Ba1 Hf1 O9 Si3 [P-6c2, #188], N on the O site by ML-HSE06 (remark: further charges may be stable) -> (0/1−) CTL above the VBM 2.49 eV
As1 Bi1 Ir2 Ti2 [Pm, #6], O on the As site by ML-HSE06 (remark: further charges may be stable) -> (0/1−) CTL above the VBM 0.30 eV